ML estimates for possibly hypothetical materials:

hexagonal La₂PdP₂ (space group P6₃/mmc) by ML-DFT-r2SCAN => plasmonic quality −ε1/ε2 at 633 nm 0.0